Estimates from a network trained on simulations

Calculations on a CaBi2 contact on Si (110) with ML-r²SCAN with HSE06 band edges (remark: this method failed a lab check) yield an electron barrier of 0.67 eV. Calculations on NaNbO3/BiIn0.5Y0.5O3 on PbZr0.75Sn0.25O3(001) with an ML model of a dielectric-dependent hybrid + SOC (remark: this method failed a lab check) yield an electron barrier from the first layer into the second of 1.27 eV. Calculations on Sc(0001) on Mo-ended Mo3Si(001) (A15 structure) with ML-r²SCAN+rVV10 (remark: this method failed a lab check) yield a work of separation of 3.78 J/m². Calculations on crystalline Mg3Mn on amorphous Al2O3 with 4.5 O/nm² between them with ML-r2SCAN meta-GGA (remark: a learned potential made the glass) yield a unrelaxed work of separation of 2.53 J/m². Calculations on Fdd2 Ba3P4 (010) on top of Pm-3m Ca3PN (100) with ML-r²SCAN+rVV10 with HSE06 band edges yield a valence offset (film less substrate) of -0.43 eV. Calculations on the a-SiO2/a-HfO2 interface with Na–Mg oxide interlayer (cation ratio 75:25) with ML-r2SCAN meta-GGA (remark: a learned potential made the glass; this method failed a lab check; the HfO2 is largely crystalline) yield a threshold shift of -1.325 V. With ML-r²SCAN+rVV10, we obtain for Pb3Bi2Se2S4 (#166) a hole mass of 0.34 m_e. With ML-r2SCAN meta-GGA, we obtain for La8Si2Ag2PN (#1) a predicted band gap of 0.00 eV. Calculations on the neutral point defect v_Si in Fe3PdSi8 (#2) (μ_Si at the Si-rich limit) with ML-r2SCAN meta-GGA yield a defect formation energy of 1.39 eV. With ML-r²SCAN+rVV10, we obtain for a-As10Sb22Te68 (at.%) (remark: a learned potential made the glass) a formation energy of 0.05 eV/atom. Calculations on NdSBr(011) surface (#14) (from the bulk band edges) with ML-r²SCAN+rVV10 (remark: 4f levels left out) yield an ionization energy of 6.38 eV. With ML-r2SCAN meta-GGA, we obtain for NiPd2Sn8 (Pm) a plasma frequency of 4.64 eV. With ML-r²SCAN+rVV10, we obtain for magnesium selenite (#12) a bulk modulus of 61 GPa. With ML-r²SCAN+rVV10, we obtain for P-3m1 MgO2H2 (0001) on top of Cm InGa3N4 (010) [wurtzite (11-20)] (remark: this method failed a lab check) a work of separation of 0.80 J/m². With ML-r²SCAN+U, we obtain for NiSiTeO6 (P-31c) a mean electron mass of 0.47 m_e. Calculations on Zn14Ga7MoW8O48 (I4/mmm) with ML-r²SCAN+U yield a mean electron mass of 2.8 m_e.